Surrogate-model predictions

Q: What does ML-HSE06 give for the I-Hf pair (I_N–Hf_Ga) in α-GaN (remark: shallow levels aren't counted)?
A: The transition level above valence band (+3/+1) is 2.33 eV.

Task: estimate the ML-HSE06 result for the O-Li pair (Oᵢ–Li_Ga) in beta-Ga₂O₃ (remark: shallow levels aren't counted).
Answer: transition level above valence band (0/-1) 1.85 eV

Q: What does estimated HSE06 give for the Zn-Sr pair (Zn_Al–Sr_Al) in zinc-blende AlAs in F-43m (remark: shallow levels aren't counted)?
A: The transition level above valence band (+1/0) is 0.01 eV.

Task: estimate the ML-HSE06 result for Mg on B's site next to a vacancy of N in BN in F-43m (remark: shallow levels aren't counted).
Answer: transition level above valence band (0/-1) 4.84 eV

Q: What does ML-HSE06 give for the N-Al pair (Nᵢ–Al_Zr) in monoclinic ZrO₂ (remark: shallow levels aren't counted)?
A: The transition level above valence band (0/-2) is 3.02 eV.

Q: What does ML-predicted HSE06 give for F on O's site next to Re on Si's site in alpha-quartz SiO2 in P3221 (remark: shallow levels aren't counted)?
A: The transition level above valence band (+1/0) is 4.2 eV.

Q: What does ML-HSE06 give for Cl on O's site next to interstitial Cu in theta-Al2O3 in C2/m (remark: shallow levels aren't counted)?
A: The transition level above valence band (+2/0) is 5.21 eV.

Q: What does ML-estimated HSE06 give for the H-Cr pair (Hᵢ–Crᵢ) in Si-I (remark: shallow levels aren't counted)?
A: The transition level above valence band (+1/0) is 0.24 eV.

Q: What does surrogate HSE06 give for Mo on C's site next to interstitial Na in C in Fd-3m (remark: shallow levels aren't counted)?
A: The transition level above valence band (+2/+1) is 1.98 eV.

Q: What does ML-predicted HSE06 give for the F-Be pair (Fᵢ–Beᵢ) in HfZrO₄ in Pc (ordered alloy phase) (remark: shallow levels aren't counted)?
A: The transition level above valence band (+2/+1) is 0.73 eV.

Q: What does ML-HSE06 give for the S-S pair (S_C–S_C) in 4H-SiC (remark: shallow levels aren't counted)?
A: The transition level above valence band (+4/+2) is 1.51 eV.

Task: estimate the estimated HSE06 result for the C-Na pair (Cᵢ–Na_Mo) in 2H-MoS₂ (remark: shallow levels aren't counted).
Answer: transition level above valence band (0/-1) 0.4 eV

Task: estimate the ML-HSE06 result for the Cr-Si pair (Crᵢ–Si_Hf) in ferroelectric orthorhombic HfO₂ (remark: shallow levels aren't counted).
Answer: transition level above valence band (+4/+3) 1.58 eV

Task: estimate the ML-HSE06 result for the F-C pair (F_O–C_O) in rutile GeO₂ in P4₂/mnm (remark: shallow levels aren't counted).
Answer: transition level above valence band (0/-1) 2.57 eV

Task: estimate the estimated HSE06 result for the C-Ti pair (Cᵢ–Ti_La) in rhombohedral perovskite LaAlO₃ (remark: shallow levels aren't counted).
Answer: transition level above valence band (+1/0) 3.28 eV

Task: estimate the ML-estimated HSE06 result for the Ga-Cl pair (Ga_W–Cl_Se) in 2H-WSe₂ in P6₃/mmc (remark: shallow levels aren't counted).
Answer: transition level above valence band (-1/-2) 0.7 eV

Task: estimate the ML-predicted HSE06 result for the Re-Ga pair (Re_Mg–Ga_Mg) in rock-salt MgO (remark: shallow levels aren't counted).
Answer: transition level above valence band (-1/-2) 6.28 eV

Task: estimate the estimated HSE06 result for the Ni-Se pair (Niᵢ–Se_N) in Si₂N₂O in Cmc2₁ (remark: shallow levels aren't counted).
Answer: transition level above valence band (+2/+1) 1.4 eV

Task: estimate the ML-predicted HSE06 result for the C-Al pair (C_O–Al_Si) in hafnon (HfSiO₄) (remark: shallow levels aren't counted).
Answer: transition level above valence band (+5/+3) 2.17 eV

Task: estimate the surrogate HSE06 result for the Ni-Zn pair (Niᵢ–Zn_Ge) in diamond-cubic Ge in Fd-3m (remark: shallow levels aren't counted).
Answer: transition level above valence band (0/-1) 0.04 eV

Q: What does ML-predicted HSE06 give for Al on Ga's site next to Nb on Ga's site in zinc-blende GaP in F-43m (remark: shallow levels aren't counted)?
A: The transition level above valence band (+2/+1) is 0.57 eV.

Task: estimate the ML-predicted HSE06 result for C on N's site next to Zn on Al's site in wurtzite AlN in P63mc (remark: shallow levels aren't counted).
Answer: transition level above valence band (+3/+2) 0.95 eV

Q: What does surrogate HSE06 give for Te on As's site next to interstitial N in zinc-blende GaAs in F-43m (remark: shallow levels aren't counted)?
A: The transition level above valence band (+1/0) is 0.18 eV.

Q: What does ML-predicted HSE06 give for the Cu-Nb pair (Cuᵢ–Nb_Sc) in bixbyite Sc₂O₃ (remark: shallow levels aren't counted)?
A: The transition level above valence band (+4/+3) is 1.62 eV.

Q: What does surrogate HSE06 give for the Li-F pair (Li_Ti–F_O) in anatase TiO₂ in I4₁/amd (remark: shallow levels aren't counted)?
A: The transition level above valence band (0/-2) is 1.45 eV.

Task: estimate the ML-HSE06 result for the Ga-As pair (Ga_In–As_In) in bixbyite In₂O₃ (remark: shallow levels aren't counted).
Answer: transition level above valence band (+2/0) 2.33 eV

Task: estimate the ML-HSE06 result for the vacancy-Sc pair (V_O–Sc_Be) in wurtzite BeO (remark: shallow levels aren't counted).
Answer: transition level above valence band (0/-1) 6.86 eV

Task: estimate the estimated HSE06 result for the N-Ge pair (N_O–Ge_La) in hexagonal La₂O₃ (remark: shallow levels aren't counted).
Answer: transition level above valence band (+4/+3) 1.74 eV